{"compound": "ZnSb2TeSe3", "space_group": "No. 8", "system": "temperature: 300", "method": "ML-r²SCAN+rVV10", "isotopically pure average lattice thermal conductivity at 300 K (r2SCAN, BTE) [W/(m·K)]": 1.14}
{"compound": "Sr2CaAc2Ti3O12", "space_group": "No. 1", "method": "ML-r2SCAN", "isotopically pure average lattice thermal conductivity at 300 K (r2SCAN, BTE) [W/(m·K)]": 1.89}
{"compound": "BiZnPS", "space_group": "No. 166", "system": "T/K = 300", "method": "ML-r2SCAN", "kL (no isotope scattering) [W/(m·K)]": 2.96}
{"compound": "Ba5Ru2O9Cl2", "space_group": "No. 194", "system": "T/K = 300", "method": "ML-r2SCAN", "kL (no isotope scattering) [W/(m·K)]": 1.17}